Estimates, from a fitted model

Columns: ML-estimated linear thermal expansion coefficient [ppm/°C]; ML-estimated compression modulus [gigapascals]; ML-estimated volume per atom V₀ [Å³ per atom]; ML-estimated Young modulus [GPa]
MoC2 5.3, 350, 9.23, 562
Ti3Si0.4Ge0.6C2 9.2, 170, 12.15, 317
Rb4Si23 9.0, 80, 20.6, 126
SiRh2 10.8, 230, 13.10, 237
MnCoNiCr 15.1, 140, 11.88, 210
LiNi2PO5 11.3, 120, 10.02, 159
RbBaAlF6 22.3, 43, 15.44, 58
SbTl0.4N0.6 16.5, 35, 23.8, 42.5
HfN0.5P0.7 7.3, 170, 15.48, 235
Zr3AlO 9.2, 140, 17.17, 195
Sr1.8Rh1.2O4 11.4, 150, 13.36, 143